Estimates, from a fitted model

Each compound, then its ML-estimated band gap energy [electron-volts]
CsCeTe₃O₈ = 2.79
K3NaTlBiCl10 = 2.75
Cs0.2K0.8Cl = 8.14
B₀.₈Bi₁.₂Te₃ = 0.38
Ba₃Ta₀.₁Nb₁.₉ZnO₉ (P3̄m1) = 3.76
BaCuO2 = 1.38
Ga₀.₉₉Fe₀.₀₁As = 1.37
O0.09P0.91 = 1.56
Na₂Pr₂Ti₃O₁₀ = 3.39
CoO₀.₉F₀.₁ = 3.02
KInGeSe4 = 2.30
Ba4Ge3O0.05S8.95Cl2 = 2.93
Na₀.₀₅Li₀.₉₅S₁₄ = 2.55
Mn₂InAg₅S₆ = 1.56
SrMg₀.₈₉Zn₁.₁₁N₂ = 2.11
AgInGeTe₄ = 0.82
Y₃PO₆ = 4.98
Al0.64Ti0.026In0.104Ga0.23N = 4.18
Co₃Sc₂O₆ = 2.95
Ho7NdO12 = 5.38
Sr₃SiI₂ = 1.24
Na₂PO₃ = 6.42
KDy₂AsS₇ = 2.44
KCaHf₂Cl₁₁ (C2/m) = 5.09
Cs₃Sb₀.₀₈Bi₁.₉₂Cl₉ = 3.09
Na₀.₂K₁.₈AgI₃ = 3.55
CuRh0.4Sm0.6O2 = 2.43
K0.4Na1.6MgS2O6 = 6.00
K₂Zn₀.₉Cu₀.₁Si₂O₆ = 3.98
HZnBr = 4.79
Hf₀.₉₆Cu₀.₀₄S₂ = 1.95
Ag₂.₂₃Na₀.₇₇YCl₆ = 4.18